* Fe3Ti2Sb (space group #92): ML-r²SCAN A^U 0.241
* La2Sc2PtIrTi2 (space group #115): ML-r²SCAN A^U 0.54
* Rb5Cr2Hg2Te5PdO14 (space group #1): ML-r2SCAN+rVV10 A^U 2.08
* ordered SrP0.5Sb0.5 (space group #62): ML-r2SCAN+rVV10 A^U 0.267
* CoIn2Zn2Y (space group #51): ML-r²SCAN A^U 0.40
* Tb3ONS2 (space group #12): ML-r²SCAN A^U 0.45
* Al7Hf4B2N9 (space group #6): ML-r²SCAN A^U 0.219
* SrMgTa2SiO8 (space group P21/c): ML-r²SCAN A^U 0.63